Estimated by a model fitted to DFT

ML-predicted r2SCAN+rVV10 run on I4/m Ti₅Se₄ (100) on Pm-3m ErMg (111) finished: work per unit area to separate the interface into two free surfaces = 1.71 J m-2
ML-predicted r2SCAN+rVV10 run on I4₁/amd ThCl₄ (101) on F-43m TiPtGe (110) finished: work per unit area to separate the interface into two free surfaces = 0.91 J m-2
ML-predicted r2SCAN+rVV10 run on Pm-3m Ba3SnO(110) on Pna21 ZnSiN2(010) (remark: this method failed a lab check: work of separation) finished: work per unit area to separate the interface into two free surfaces = 1.25 J m-2
ML-predicted r2SCAN+rVV10 run on RuAl (110)/BN (0001) (layered boron nitride type) (remark: this method failed its lab check) finished: reversible work per unit area to separate the interface into two free surfaces = 0.67 J m-2
ML-predicted r2SCAN+rVV10 run on CoAl(110) on SrF2(110) (fluorite structure) (remark: this method failed a lab check: a work of adhesion's change between two substrates) finished: reversible work per unit area to separate the interface into two free surfaces = 0.46 J m-2
ML-predicted r2SCAN+rVV10 run on P6₃/mmc PtSn (10-10) on P-62m Pt₂Ge (10-10) finished: work per unit area to separate the interface into two free surfaces = 2.25 J m-2
ML-predicted r2SCAN+rVV10 run on P-6m2 MoP (10-11) on R-3c TeO₃ (0001) (remark: this method failed a lab check: work of separation) finished: work per unit area to separate the interface into two free surfaces = 4.55 J m-2
ML-predicted r2SCAN+rVV10 run on I4/mmm TiH₂ (101) on I4/mcm Nb₅Si₃ (100) finished: work per unit area to separate the interface into two free surfaces = 2.96 J m-2
ML-predicted r2SCAN+rVV10 run on F-43m CdTe (110) on F-43m CdS (110) finished: work per unit area to separate the interface into two free surfaces = 0.3 J m-2
ML-predicted r2SCAN+rVV10 run on Fe(110) on MgB-ended MgB2(10−14) (aluminium diboride structure) (remark: this method has passed no lab check, and failed one on pairs that react) finished: reversible work per unit area to separate the interface into two free surfaces = 3.44 J m-2
ML-predicted r2SCAN+rVV10 run on P-3m1 Sc₂C (0001) on Immm CsO (010) (remark: this method failed a lab check: work of separation) finished: work per unit area to separate the interface into two free surfaces = 3.94 J m-2
ML-predicted r2SCAN+rVV10 run on TiN (001)/Ga₂O₃ (010) (β-gallia type) (remark: this method failed a lab check: a work of adhesion's change between two substrates) finished: reversible work per unit area to separate the interface into two free surfaces = 1.97 J m-2
ML-predicted r2SCAN+rVV10 run on Pm-3m Pd₃Sn (111) on P6₃/mmc TaS₂ (0001) finished: work per unit area to separate the interface into two free surfaces = 1.39 J m-2
ML-predicted r2SCAN+rVV10 run on Fm-3m HoAs (100) on R-3m NaTmS₂ (10-14) (remark: this method failed a lab check: work of separation) finished: work per unit area to separate the interface into two free surfaces = 1.44 J m-2
ML-predicted r2SCAN+rVV10 run on I4/mmm NbGa₃ (001) on P2₁/m In₆S₇ (001) (remark: this method failed a lab check: work of separation) finished: work per unit area to separate the interface into two free surfaces = 1.36 J m-2
ML-predicted r2SCAN+rVV10 run on Pa-3 PtP₂ (110) on P-4m2 InGaP₂ (100) [zincblende (110)] finished: work per unit area to separate the interface into two free surfaces = 1.95 J m-2